Surrogate-model predictions for possibly hypothetical materials (not first-principles results).

ML-r2SCAN run on Na4H2O (space group #55), (111) surface finished: ionization potential = 3.34 eV
ML-HSE06 run on YGaAs2O8 (space group #119) finished: electronic permittivity = 3.40
ML-HSE06 run on C15H17NO2 (space group #4) finished: predicted band gap = 4.47 eV
ML-r2SCAN run on Fe5In12Mn2Ge5 (space group #65), (001) surface finished: surface energy = 0.76 J/m²
ML-r2SCAN run on Ba2Ga2(B2O5)(BO3)2 (space group C2/c) finished: static dielectric constant = 8.7
ML-HSE06 run on AlGa2BiS6 (space group #15) finished: predicted band gap = 2.55 eV
ML-r2SCAN run on a-SiO2/(Pa,W)O_x/a-HfO2 (Pa:W = 75:25 in the interlayer) (remark: a learned potential made the glass; this method failed a lab check; the HfO2 is largely crystalline) finished: threshold shift = -0.237 V
ML-HSE06 run on GaAcN2 (space group #122), nitrogen vacancy (remark: further charges may be stable) finished: transition level above valence band (+1/0) = 2.28 eV
ML-r²SCAN with HSE06 band edges run on ZnO(0001)–Cr3Ga interface (remark: this method failed a lab check) finished: electron barrier = -0.29 eV
ML-r2SCAN run on Co4CaSrP4 (space group #123) finished: bulk modulus = 93 GPa
ML-GW (G0W0 from r²SCAN) run on Mg2Si2AsN3 (space group P21/c) finished: predicted band gap = 3.84 eV
ML-r2SCAN run on BiAl7V24O72 (space group P-1) finished: mean electron effective mass = 9.9 electron masses